# Values estimated by a neural network (not simulated directly)

Q: What does ML-r2SCAN on a learned potential's paths give for Cu vacancy hopping in Nb2Cu3O8 (P-1) (ion charge: 2, path: the easiest)?
A: The activation barrier for hopping is 0.95 eV.

Q: What does ML-r2SCAN on a learned potential's paths give for N vacancy hopping in Hf6Y2La4N9 (Cm) (path: the easiest)?
A: The activation barrier for hopping is 2.74 eV.

Q: What does ML-r2SCAN+U on a learned potential's paths give for interstitial Mn (Mn_i) diffusion in MnGeON (P4/nmm) (ion charge: 2, path: the easiest)?
A: The activation barrier for hopping is 1.02 eV.

Task: estimate the ML-r2SCAN on a learned potential's paths result for N vacancy hopping in BiLi7BrN3 (Cmmm) (ion charge: -3, path: the easiest).
Answer: activation barrier for hopping 1.46 eV

Q: What does ML-r2SCAN+rVV10 on a learned potential's paths give for S migration by the vacancy mechanism in CePaS4 (I41/amd) (charge: -2, path: the easiest)?
A: The activation barrier for hopping is 0.70 eV.

Task: estimate the ML-HSE06 on a learned potential's paths result for Cd migration by the vacancy mechanism in CdCrO4 (P2/c) (charge: 2, path: the easiest).
Answer: activation barrier for hopping 1.10 eV

Task: estimate the ML-r2SCAN on a learned potential's paths result for interstitial Mn (Mn_i) diffusion in Au2Al3Mn6 (P-1) (path: the easiest).
Answer: activation barrier for hopping 0.60 eV

Q: What does ML-HSE06 on a learned potential's paths give for Sr migration by the vacancy mechanism in SrO (Fm-3m) (charge: 2, path: the easiest)?
A: The activation barrier for hopping is 1.72 eV.